Estimates for ideal, clean interfaces

Fm-3m ErAs(100) on P4/mmm TaRu(101) / ML-r2SCAN+rVV10 / ideal work of separation: 2.53 J/m²
P6/mmm TiB2(0001) on top of Immm Rb2PtS2(011) / ML-r2SCAN+rVV10 (remark: this method failed a lab check: work of separation) / ideal work of separation: 0.7 J/m²
P-3m1 Ti2O(10-10) on top of 4H SiC(10-10) / ML-r2SCAN+rVV10 (remark: this method failed a lab check: work of separation) / ideal work of separation: 4.85 J/m²
Fd-3m Ge(111) on top of P-31m SrSb2O6(11-20) / ML-r2SCAN+rVV10 / ideal work of separation: 1.63 J/m²
P-43m Cu3TaSe4(110) on top of Cc Cu2GeSe3(010) / ML-r2SCAN+rVV10 / ideal work of separation: 0.7 J/m²
Fm-3m Ag(100) on top of R-3m MgAl2Se4(0001) / ML-r2SCAN+rVV10 (remark: this method failed a lab check: work of separation) / ideal work of separation: 0.46 J/m²
P2_1/m Ir4Si5(001) on top of Pmc2_1 AlGaN2(010) [wurtzite (10-10)] / ML-r2SCAN+rVV10 (remark: this method failed a lab check: work of separation) / ideal work of separation: 3.17 J/m²
Pnnm FeP2(101) on top of Pm-3m LaAlO3(110) / ML-r2SCAN+rVV10 / ideal work of separation: 1.39 J/m²
P-3m1 PdTe2(0001) on top of Fm-3m SrF2(110) / ML-r2SCAN+rVV10 (remark: this method failed a lab check: work of separation) / ideal work of separation: 0.25 J/m²
I4/mmm Ca4Bi2O(001) on top of Fm-3m MgO(100) / ML-r2SCAN+rVV10 / ideal work of separation: 0.47 J/m²
TiAl(101) on YAlO3(010) (orthorhombic perovskite structure) / ML-r2SCAN+rVV10 (remark: this method failed a lab check: a work of adhesion's change between two substrates) / ideal work of separation: 2.61 J/m²
Pm-3m ScPt3(111) on top of P6/mmm BaAg5(11-21) / ML-r2SCAN+rVV10 / ideal work of separation: 2.4 J/m²
Pm-3m TiRu(110) on top of Im-3 CoSb3(110) / ML-r2SCAN+rVV10 (remark: this method failed a lab check: work of separation) / ideal work of separation: 2.98 J/m²
P-6m2 ZrTe(10-11) on top of Pnma HfSi(210) / ML-r2SCAN+rVV10 / ideal work of separation: 2.27 J/m²
Pmmn Cu3Al(100) on top of P6_322 Ni3N(0001) / ML-r2SCAN+rVV10 / ideal work of separation: 4.41 J/m²
Fm-3m Cs2PtCl6(110) on P-4m2 AlInAs2(112) [zincblende (110)] / ML-r2SCAN+rVV10 / ideal work of separation: 0.26 J/m²
I41/amd Sn(101) on F-43m ZnTe(110) / ML-r2SCAN+rVV10 (remark: this method failed a lab check: work of separation) / ideal work of separation: 0.45 J/m²
P63/mmc Pm(0001) on I4/mcm Cr5B3(001) / ML-r2SCAN+rVV10 / ideal work of separation: 3.72 J/m²
P-3m1 ZrTe2(0001) on top of F-43m SiGe(110) / ML-r2SCAN+rVV10 (remark: this method failed a lab check: work of separation) / ideal work of separation: 0.39 J/m²
Pnma GeS(100) on top of R-3m KPrO2(0001) / ML-r2SCAN+rVV10 / ideal work of separation: 0.31 J/m²
P21/m Bi2In4S9(001) on I-42d ZnSiAs2(110) / ML-r2SCAN+rVV10 / ideal work of separation: 1.03 J/m²
Pmmn Ag3Sn(100) on top of Pm-3m ZrRh3(110) / ML-r2SCAN+rVV10 / ideal work of separation: 3.13 J/m²
P4/nmm BiOCl(001) on top of Pm-3m RbAu(110) / ML-r2SCAN+rVV10 / ideal work of separation: 0.33 J/m²
I4/mmm TiGa3(101) on top of R3m CsGeI3(11-20) / ML-r2SCAN+rVV10 (remark: this method failed a lab check: work of separation) / ideal work of separation: 0.95 J/m²